Task: estimate the ML-r2SCAN+rVV10 with HSE06 band edges result for Ga on Mg's site in MgSe [F-43m] (remark: further charges may be stable).
Answer: trap level Et − Ev (0/+) 3.07 eV

Task: estimate the ML-HSE06 result for Bi on Ag's site in AgBiS2 [R-3m] (remark: further charges may be stable).
Answer: trap level Et − Ev (0/+) 1.08 eV

Q: What does ML-HSE06 give for vanadium on the zinc site in Se2 Te1 Zn3 [Cc] (remark: further charges may be stable)?
A: The trap level Et − Ev (0/+) is 0.98 eV.

Task: estimate the ML-r2SCAN with HSE06 band edges result for O vacancy in Hf5Mo3O19 [P-1] (remark: further charges may be stable).
Answer: trap level Et − Ev (0/+) 3.55 eV

Task: estimate the ML-r2SCAN+rVV10 with HSE06 band edges result for cerium on the indium site in luzonite-type In0.25Ga0.75As (remark: further charges may be stable).
Answer: trap level Et − Ev (0/+) 0.19 eV

Task: estimate the ML-HSE06 result for lanthanum on the barium site in Ba4 O12 Ti1 Zr3 [P4/mmm] (remark: further charges may be stable).
Answer: trap level Et − Ev (0/+) 3.57 eV

Q: What does ML-HSE06 give for fluorine on the oxygen site in Br3 Li7 O2 [I4/mmm] (remark: further charges may be stable)?
A: The trap level Et − Ev (0/+) is 5.25 eV.

Task: estimate the ML-HSE06 result for F on O's site in Ba7Sr2Be2Cd4O15 [Pnma] (remark: further charges may be stable).
Answer: trap level Et − Ev (0/+) 3.10 eV

Task: estimate the ML-r2SCAN with HSE06 band edges result for an interstitial hydrogen atom in B6 O1 [R-3m] (remark: further charges may be stable).
Answer: trap level Et − Ev (0/+) 2.63 eV

Q: What does ML-r2SCAN+rVV10 with HSE06 band edges give for erbium on the zinc site in S1 Se2 Te1 Zn4 [I-42m] (remark: further charges may be stable; 4f levels left out)?
A: The trap level Et − Ev (0/+) is 2.32 eV.

Q: What does ML-HSE06 give for a beryllium-site vacancy in As3 Be2 Ge2 Sb1 [C2] (remark: further charges may be stable)?
A: The trap level Et − Ev (0/+) is 0.14 eV.

Task: estimate the ML-HSE06 result for oxygen on the sulfur site in Ca2 P2 S6 [P2_1/c] (remark: further charges may be stable).
Answer: trap level Et − Ev (0/+) 0.24 eV

Q: What does ML-r2SCAN with HSE06 band edges give for a germanium antisite on the zinc site in Cu2 Ge1 S4 Zn1 [I-42m] (remark: further charges may be stable)?
A: The trap level Et − Ev (0/+) is 0.57 eV.

Task: estimate the ML-r2SCAN with HSE06 band edges result for sulfur on the arsenic site in zircon-type HoAsO4 (remark: further charges may be stable; 4f levels left out).
Answer: trap level Et − Ev (0/+) 4.60 eV

Q: What does ML-HSE06 give for oxygen on the nitrogen site in Cu1 Mg1 N1 [Pnma] (remark: further charges may be stable)?
A: The trap level Et − Ev (0/+) is 1.15 eV.

Task: estimate the ML-r2SCAN with HSE06 band edges result for Gd on Zn's site in Sr2Zn2O2SeS [P3m1] (remark: further charges may be stable; 4f levels left out).
Answer: trap level Et − Ev (0/+) 3.10 eV